## Y2Mn3FeSi4 [P-4m2]
ML-r²SCAN results
estimated band gap: 0.00 eV